# Output of a DFT surrogate for possibly hypothetical materials (not calculations)

Task: estimate the ML-DFT-r2SCAN result for K2ZnPH (P21/m, no. 11).
Answer: elastic stiffness C11 45 GPa

Q: What does ML-DFT-r2SCAN give for BaY2GaP (I4mm, no. 107)?
A: The elastic stiffness C11 is 84 GPa.